ML-DD-RSH-CAM gives rhombohedral BGaO3 (space group #167) an estimated E_g of 8.20 eV.
ML-HSE predicts that Sr2PuO4 (space group Pbam) has an estimated E_g of 3.26 eV.
ML-HSE predicts that tetragonal Al2GeSe6Zn (space group #81) has an estimated E_g of 2.42 eV.
ML-HSE predicts that monoclinic CaRbS4Ta (space group #11) has an estimated E_g of 3.42 eV.
ML-HSE gives cubic CaHgO4 (space group #216) an estimated E_g of 2.50 eV.
ML-HSE gives ZrTiMn2Cd2S8 (space group Imma) an estimated E_g of 0.43 eV.
ML-HSE gives triclinic RbS2SeTi (space group #2) an estimated E_g of 1.58 eV.
ML-HSE predicts that trigonal BaMnNO6 (space group #149) has an estimated E_g of 0.48 eV.
ML-HSE gives triclinic Ba12NiO36Sr5U6 (space group #2) an estimated E_g of 3.59 eV.
ML-HSE gives orthorhombic O8Ta2TiZn (space group #57) an estimated E_g of 4.08 eV.
ML-HSE predicts that orthorhombic GaIrSi (space group #41) has an estimated E_g of 0.00 eV.
ML-HSE06+D3 predicts that K3InSb2 (space group P21/c) has an estimated E_g of 1.21 eV.
ML-HSE predicts that monoclinic AgCdGeS4Tl (space group #7) has an estimated E_g of 2.56 eV.
ML-HSE06+D3 gives hexagonal KPSn (space group #186) an estimated E_g of 1.34 eV.
ML-HSE gives Li2YPuSe4 (space group P2/m) an estimated E_g of 1.94 eV.
ML-GW (G₀W₀@r2SCAN) gives trigonal Ge2Ho3O14SbSr3 (space group #150) (remark: 4f levels left out) an estimated E_g of 6.21 eV.